To the reader: each result here is what a machine-learned model estimates the named functional would give, not a calculation or measurement. Some random noise has been added.

Checked the ML-HSE06 trapping energy (energy released when the neutral cluster binds one more neutral interstitial) for the Li_i defect added to a dopant-vacancy complex of composition N2V in diamond-cubic Ge and got about 2.1 eV.
In the ML-HSE06 description of the vacancy-centred Bi4V cluster in silicon-I after capturing a single Hf interstitial (remark: all defects neutral), the interstitial trapping energy is 0.5 eV.
The ML-HSE06 value of the binding energy (positive if they attract) (between neutral defects) for a scandium dopant on a silicon site paired with a gallium dopant on a silicon site in zinc-blende SiGe (ordered alloy) is 0.3 eV.
This section concerns the Si-Pd pair (Si_Ge–Pd_i) in Ge, whose binding energy Eb (positive if bound) for neutral defects in ML-HSE06 is 0.49 eV.
If you need the binding energy (positive if they attract) (between neutral defects) for the (Na_Ge–Pt_i) defect complex in zinc-blende Si0.5Ge0.5 (chemically ordered alloy), ML-HSE06 gives about 3.3 eV.
Our ML-HSE06 estimate of the complex binding energy for neutral pair from neutral constituents (> 0 is attractive) for an interstitial carbon atom next to nickel on a lattice site in α-Ge is about 1.6 eV.
For B on Ge's site next to Ta on Ge's site in zinc-blende SiGe (F-43m, an ordered alloy), the E_bind (energy released on pairing) for neutral defects at the ML-HSE06 level of theory is about 0.9 eV.
The binding energy (positive if they attract) (between neutral defects) obtained with ML-HSE06 for the Fe_i–Na_Si complex in zincblende Si0.5Ge0.5 (No. 216, an ordered alloy) is 1.9 eV.
The ML-HSE06 prediction for the binding energy of the added interstitial of the complex formed when interstitial Ta joins the N4V complex in diamond cubic Si (Fd-3m) (remark: all defects neutral) is 0.93 eV.
The short answer is that the ML-HSE06 stepwise interstitial binding energy for the defect in Si made by adding one Cr atom in an interstitial position to a vacant site bordered by three Sn in substitutional positions (remark: all defects neutral) is 2.0 eV.
In the case of a single ZnIn3V defect in Ge (remark: all defects neutral), the overall binding energy from ML-HSE06 is about 3.95 eV.
The entry for Bi on Ge's site next to interstitial S in diamond-cubic Ge (Fd-3m) records the ML-HSE06 binding energy (positive if they attract) (between neutral defects) as 0.7 eV.
